Output of a DFT surrogate for materials that may not exist (not calculations)

1. YCsK₂Cl₆ [No. 164]: ML-DFT (r2SCAN) r²SCAN bandgap excluding SOC 5.6 eV